Estimated by a model fitted to DFT

With ML-estimated r2SCAN+rVV10, we obtain for triclinic In<sub>4</sub>Sn<sub>3</sub>O<sub>12</sub> (001) with a tetragonal MoSi<sub>2</sub> (101) overlayer (remark: this method failed a lab check: work of separation) a work of separation per unit area of 2.8 J/m2.

With ML-estimated r2SCAN+rVV10, we obtain for orthorhombic CoGe<sub>2</sub> (111) with a cubic ScAl<sub>3</sub> (110) overlayer a work of separation per unit area of 2.6 J/m2.

Calculations on orthorhombic Ta<sub>3</sub>N<sub>5</sub> (001) with a cubic KH (100) overlayer with ML-estimated r2SCAN+rVV10 yield a work of separation per unit area of 1.2 J/m2.

With ML-estimated r2SCAN+rVV10, we obtain for orthorhombic V<sub>2</sub>C (010) with a hexagonal SrPd<sub>5</sub> (11-21) overlayer a work of separation per unit area of 3.8 J/m2.

Calculations on tetragonal Hf<sub>2</sub>Ge (211) with an orthorhombic Ni<sub>2</sub>Ge (001) overlayer with ML-estimated r2SCAN+rVV10 yield a work of separation per unit area of 3.9 J/m2.

With ML-estimated r2SCAN+rVV10, we obtain for triclinic In<sub>4</sub>Sn<sub>3</sub>O<sub>12</sub> (001) with an orthorhombic Ni<sub>2</sub>Ge (001) overlayer (remark: this method failed a lab check: work of separation) a work of separation per unit area of 1.8 J/m2.

With ML-estimated r2SCAN+rVV10, we obtain for P63/mmc NiSb(10-10) on Pm-3m SrTl(111) a work of separation per unit area of 1.7 J/m2.

With ML-estimated r2SCAN+rVV10, we obtain for tetragonal Hf<sub>5</sub>Te<sub>4</sub> (100) with an orthorhombic Pt<sub>3</sub>Ge<sub>2</sub> (100) overlayer a work of separation per unit area of 1.8 J/m2.

Calculations on rhombohedral KYS<sub>2</sub> (0001) with an orthorhombic FeAl<sub>6</sub> (111) overlayer with ML-estimated r2SCAN+rVV10 (remark: this method failed a lab check: work of separation) yield a work of separation per unit area of 0.2 J/m2.

With ML-estimated r2SCAN+rVV10, we obtain for cubic HoRh (110) with a cubic ScRh<sub>3</sub> (110) overlayer a work of separation per unit area of 3.8 J/m2.

Calculations on orthorhombic SrY<sub>2</sub>O<sub>4</sub> (100) with a trigonal Co<sub>2</sub>AlSi<sub>2</sub> (0001) overlayer with ML-estimated r2SCAN+rVV10 (remark: this method failed a lab check: work of separation) yield a work of separation per unit area of 1.1 J/m2.

Calculations on Immm Nb3B4(001) on Immm Li2PdO2(011) with ML-estimated r2SCAN+rVV10 (remark: this method failed a lab check: work of separation) yield a work of separation per unit area of 3.2 J/m2.

With ML-estimated r2SCAN+rVV10, we obtain for P-62m Pd2Si(11-21) on Cmcm Hf3AlN(001) a work of separation per unit area of 3.4 J/m2.

With ML-estimated r2SCAN+rVV10, we obtain for hexagonal TaB<sub>2</sub> (0001) with a monoclinic MoTe<sub>2</sub> (001) overlayer a work of separation per unit area of 1.7 J/m2.

With ML-estimated r2SCAN+rVV10, we obtain for cubic PdCu<sub>3</sub> (100) with a tetragonal PdHg (111) overlayer a work of separation per unit area of 2.8 J/m2.

With ML-estimated r2SCAN+rVV10, we obtain for orthorhombic ScAlN<sub>2</sub> (010) [wurtzite (10-10)] with an orthorhombic SrCaSi (001) overlayer a work of separation per unit area of 1.3 J/m2.

Calculations on orthorhombic SrSi<sub>6</sub>N<sub>8</sub> (100) with a cubic V<sub>3</sub>Si (100) overlayer with ML-estimated r2SCAN+rVV10 (remark: this method failed a lab check: work of separation) yield a work of separation per unit area of 3.2 J/m2.

Calculations on orthorhombic Ca<sub>3</sub>VN<sub>3</sub> (010) with a hexagonal Na<sub>3</sub>As (0001) overlayer with ML-estimated r2SCAN+rVV10 yield a work of separation per unit area of 0.8 J/m2.

With ML-estimated r2SCAN+rVV10, we obtain for tetragonal Ni<sub>2</sub>B (110) with an orthorhombic W<sub>2</sub>C (101) overlayer a work of separation per unit area of 4.9 J/m2.

With ML-estimated r2SCAN+rVV10, we obtain for P-3m1 Ta2C(0001) on P4/mbm Mo3B2(110) a work of separation per unit area of 5.9 J/m2.

With ML-estimated r2SCAN+rVV10, we obtain for Fm-3m PaAs(100) on P63/mmc Co(0001) a work of separation per unit area of 3.8 J/m2.

Calculations on CuAu(101) on YAlO3(001) (orthorhombic perovskite structure) with ML-estimated r2SCAN+rVV10 (remark: this method failed a lab check: a work of adhesion's change between two substrates) yield an interface separation energy of 1.2 J/m2.

With ML-estimated r2SCAN+rVV10, we obtain for orthorhombic La<sub>3</sub>TaO<sub>7</sub> (100) with a cubic Si (100) overlayer a work of separation per unit area of 1.4 J/m2.

Calculations on orthorhombic TaIrTe<sub>4</sub> (001) with a rhombohedral Sb (01-15) overlayer with ML-estimated r2SCAN+rVV10 yield a work of separation per unit area of 0.3 J/m2.